Output of a DFT surrogate for materials that may not exist.

- CsV(SBN)3 in P21/c, neutral Cs vacancy, Cs-rich: ML-r²SCAN unrelaxed E$_{form}$ 4.0 eV
- hexagonal NiPrSc in P$\bar{6}$2m, No. 189, neutral scandium-site vacancy, in the scandium-rich limit: ML-r²SCAN unrelaxed E$_{form}$ 2.3 eV
- hexagonal CHfSeTi in P6$_3$mc, No. 186, neutral carbon-site vacancy, in the carbon-rich limit: ML-r²SCAN unrelaxed E$_{form}$ 3.4 eV
- cubic Al$_3$Ga$_5$O$_{12}$ in Ia$\bar{3}$d, No. 230, neutral gallium-site vacancy, in the gallium-rich limit: ML-r²SCAN unrelaxed E$_{form}$ 10 eV